# Values estimated by a neural network (not calculations)

| Formula | Theory | Remark | Estimated Tauc gap [eV] |
|---|---|---|---|
| Hf-Ta-Al-Zr-O glass (cation ratio Hf:Ta:Al:Zr = 47:40:7:6) | ML-r2SCAN with HSE06's shift | a learned potential made the glass; this method failed a lab check | 4.89 |
| amorphous Si33Ge67 | ML-r2SCAN with HSE06's shift | a learned potential made the glass; this method failed a lab check | 0.82 |
| amorphous Si70In17Pd13 oxynitride with 49% N | ML-r2SCAN with HSE06's shift | a learned potential made the glass; this method failed a lab check | 3.47 |
| amorphous Ca63B30Mo7 oxynitride with 32% N | ML-r2SCAN with HSE06's shift | a learned potential made the glass; this method failed a lab check | 3.77 |